Sc3Pd2In3 [C222]
functional: ML-r²SCAN
interband contribution to ε2 at 3 eV: 11.7

GaSr2Zn7 [P-4m2]
functional: ML-r²SCAN
interband contribution to ε2 at 3 eV: 7.45